Predictions of a model fitted to DFT for materials that may not exist (not first-principles results):

compound  method  remark  ideal work of separation [J m⁻²]
Pbca ZnSb (010) on top of R-3m PdCoO2 (0001), fit 3  ML-r2SCAN+rVV10  this method failed a lab check  3.25
Imm2 Cu2SnTe3 (010) on top of Ccce AuSn4 (110)  ML-r2SCAN+rVV10  this method failed a lab check  0.69
P4mm BaTiO3(100) on Pa-3 SrN2O6(100)  ML-r2SCAN+rVV10  this method failed a lab check  0.67
Fm-3m TaN (100) on top of Fm-3m Ca (100)  ML-r2SCAN+rVV10  this method failed a lab check  1.40
Fd-3m NdPt2 (110) on top of Pnma YF3 (101)  ML-r2SCAN+rVV10  this method failed a lab check  1.07
I4_1/amd TaBO4 (100) on top of I-42d CuInS2 (101)  ML-r2SCAN+rVV10  this method failed a lab check  0.67
C2/m Sb2AsS2 (20-1) on top of R-3 CrGeTe3 (0001)  ML-r2SCAN+rVV10  this method failed a lab check  0.30
P4_2/mnm TiO2 (110) on top of C2/m RhWTe4 (20-1)  ML-r2SCAN+rVV10  this method failed a lab check  0.33
P4/nmm ZrSiS (001) on top of P6_3/m Nb3Te4 (11-20)  ML-r2SCAN+rVV10  this method failed a lab check  0.40
F-43m InAs (110) on top of P-3m1 Ge2Sb2Te5 (0001)  ML-r2SCAN+rVV10  this method failed a lab check  0.30
Fm-3m RbF (100) on top of Pnma CaH2 (001)  ML-r2SCAN+rVV10  this method failed a lab check  0.53
F-43m AlP (110) on top of Pm-3n V3Sb (110)  ML-r2SCAN+rVV10  this method failed a lab check  3.85
P4_2/mnm Ti2N (111) on top of F-43m TiCoSb (110)  ML-r2SCAN+rVV10  this method failed a lab check  3.54
I4/mmm Sr2ZnN2 (001) on top of P4/nmm LaOBr (001)  ML-r2SCAN+rVV10  this method failed a lab check  0.34
P-3m1 SrMg2As2 (0001) on top of R-3c Al2O3 (0001)  ML-r2SCAN+rVV10  this method failed a lab check  1.93
I4/mcm SrS2 (001) on top of I4/mmm In (101)  ML-r2SCAN+rVV10  this method failed a lab check  1.24
P6_3/mmc Hf (0001) on top of P2_12_12 As2SO6 (001)  ML-r2SCAN+rVV10  this method failed a lab check  4.04
Cmcm ZrSi2 (010) on top of P4_2/mnm TaO2 (110)  ML-r2SCAN+rVV10  this method failed a lab check  2.13
P6_3/mmc Zr3Al3C5 (0001) on top of Pnma CsPbBr3 (010)  ML-r2SCAN+rVV10  this method failed a lab check  1.30
R3m Sb2TeSe2 (0001) on top of Pm-3m BaSnO3 (110)  ML-r2SCAN+rVV10  this method failed a lab check  0.39
P-3m1 La2O3(0001) on Fm-3m Pd(111)  ML-r2SCAN+rVV10  this method failed a lab check  1.52
P6_3/mmc MoSe2 (0001) on top of P6_3/mmc BaAgP (10-10)  ML-r2SCAN+rVV10  this method failed a lab check  0.41
Fm-3m TbTe (100) on top of I-42m Ag2BaGeS4 (001), fit 2  ML-r2SCAN+rVV10  this method failed a lab check  0.79
Pm-3m NiAl(110) on P21/c Co2Al9(001)  ML-r2SCAN+rVV10  this method failed a lab check  2.92